Machine-learning estimates, not calculations

{"compound": "orthorhombic YAlO3(110) with a cubic TiRu(100) overlayer", "method": "ML-estimated r2SCAN+rVV10", "remark": "this method failed a lab check: work of separation", "work of separation [J/m²]": 2.12}
{"compound": "F-43m BeS(110) on P42/mnm ZnF2(101)", "method": "ML-estimated r2SCAN+rVV10", "work of separation [J/m²]": 1.49}
{"compound": "orthorhombic CsCuO(010) with a rhombohedral Sb(0001) overlayer", "method": "ML-estimated r2SCAN+rVV10", "remark": "this method failed a lab check: work of separation", "work of separation [J/m²]": 0.33}
{"compound": "Fdd2 Ba3P4(110) on Fm-3m LaP(100)", "method": "ML-estimated r2SCAN+rVV10", "work of separation [J/m²]": 0.72}
{"compound": "hexagonal ScB2(0001) with a cubic TiC(100) overlayer", "method": "ML-estimated r2SCAN+rVV10", "work of separation [J/m²]": 4.17}
{"compound": "I41/amd Mo2N(100) on Im-3m K(110)", "method": "ML-estimated r2SCAN+rVV10", "work of separation [J/m²]": 0.87}
{"compound": "P63/mmc Er(0001) on Fd-3m ZrW2(111)", "method": "ML-estimated r2SCAN+rVV10", "work of separation [J/m²]": 4}
{"compound": "P-3m1 CaZn2P2(10-11) on Pna21 ZnSiN2(100)", "method": "ML-estimated r2SCAN+rVV10", "work of separation [J/m²]": 1.21}
{"compound": "cubic KHgF3(110) with a cubic Nb(110) overlayer", "method": "ML-estimated r2SCAN+rVV10", "remark": "this method failed a lab check: work of separation", "work of separation [J/m²]": 3.7}
{"compound": "tetragonal Rb2CaH4(001) with a hexagonal NbB2(10-11) overlayer", "method": "ML-estimated r2SCAN+rVV10", "remark": "this method failed a lab check: work of separation", "work of separation [J/m²]": 0.73}
{"compound": "Pm-3m CsPbBr3(100) on Cmcm Sr3Sn2O7(100)", "method": "ML-estimated r2SCAN+rVV10", "work of separation [J/m²]": 0.87}
{"compound": "monoclinic Al2O3(100) with a tetragonal Pd4Se(100) overlayer", "method": "ML-estimated r2SCAN+rVV10", "remark": "this method failed a lab check: work of separation", "work of separation [J/m²]": 0.93}
{"compound": "TiB(101) (FeB type)–Li(110) interface", "method": "ML-estimated r2SCAN+rVV10", "remark": "this method has passed no lab check, and failed one on pairs that react", "work of separation [J/m²]": 2.48}
{"compound": "orthorhombic SnWO4(010) with a cubic K2Te(111) overlayer", "method": "ML-estimated r2SCAN+rVV10", "work of separation [J/m²]": 0.69}
{"compound": "orthorhombic SrSi6N8(010) with an orthorhombic Ni2Ge(001) overlayer", "method": "ML-estimated r2SCAN+rVV10", "remark": "this method failed a lab check: work of separation", "work of separation [J/m²]": 2.68}
{"compound": "orthorhombic CoAsS(100) with a tetragonal Cu2ZnSnS4(100) overlayer", "method": "ML-estimated r2SCAN+rVV10", "work of separation [J/m²]": 0.92}
{"compound": "Pbcn W2C(111) on P4/mmm MnAl(201)", "method": "ML-estimated r2SCAN+rVV10", "work of separation [J/m²]": 3.98}
{"compound": "cubic GaAs(111)A with a cubic Ba3SnO(111) overlayer", "method": "ML-estimated r2SCAN+rVV10", "remark": "this method failed a lab check: work of separation", "work of separation [J/m²]": 1.66}
{"compound": "Immm Sr2PdO3(001) on R-3m NaHoS2(0001)", "method": "ML-estimated r2SCAN+rVV10", "work of separation [J/m²]": 0.81}
{"compound": "orthorhombic BiTaO4(010) with a cubic K2Te(111) overlayer", "method": "ML-estimated r2SCAN+rVV10", "work of separation [J/m²]": 0.89}
{"compound": "HfN(110) (rock salt type)–Pt(111) interface", "method": "ML-estimated r2SCAN+rVV10", "remark": "this method has passed no lab check, and failed one on pairs that react", "work of separation [J/m²]": 4.37}
{"compound": "tetragonal FePd(001) with a cubic PrMg(110) overlayer", "method": "ML-estimated r2SCAN+rVV10", "work of separation [J/m²]": 2.85}
{"compound": "tetragonal Sr4P2O(001) with a hexagonal Ho(10-11) overlayer", "method": "ML-estimated r2SCAN+rVV10", "remark": "this method failed a lab check: work of separation", "work of separation [J/m²]": 1.16}
{"compound": "cubic LaRh2(100) with an orthorhombic ScGe(111) overlayer", "method": "ML-estimated r2SCAN+rVV10", "work of separation [J/m²]": 2.92}
{"compound": "orthorhombic CaZrO3(010) with a tetragonal ZnSnAs2(100) overlayer", "method": "ML-estimated r2SCAN+rVV10", "work of separation [J/m²]": 1.13}
{"compound": "P6/mmm SrPd5(10-10) on R-3m RbHoO2(10-11)", "method": "ML-estimated r2SCAN+rVV10", "remark": "this method failed a lab check: work of separation", "work of separation [J/m²]": 1.02}
{"compound": "P63mc CdSe(11-20) on Fm-3m RbI(100)", "method": "ML-estimated r2SCAN+rVV10", "work of separation [J/m²]": 0.32}
{"compound": "I41/a CaMoO4(101) on I4/mmm Sr2ZnN2(110)", "method": "ML-estimated r2SCAN+rVV10", "work of separation [J/m²]": 1.28}
{"compound": "hexagonal Tm(10-10) with a cubic SrPd2(100) overlayer", "method": "ML-estimated r2SCAN+rVV10", "work of separation [J/m²]": 3.04}
{"compound": "trigonal PdTe2(0001) with a hexagonal Nb3S4(11-20) overlayer", "method": "ML-estimated r2SCAN+rVV10", "work of separation [J/m²]": 0.59}
{"compound": "cubic RbI(100) with an orthorhombic Y3TaO7(010) overlayer", "method": "ML-estimated r2SCAN+rVV10", "work of separation [J/m²]": 0.57}
{"compound": "rhombohedral MnTiO3(0001) with a hexagonal Ta5N6(0001) overlayer", "method": "ML-estimated r2SCAN+rVV10", "remark": "this method failed a lab check: work of separation", "work of separation [J/m²]": 3.49}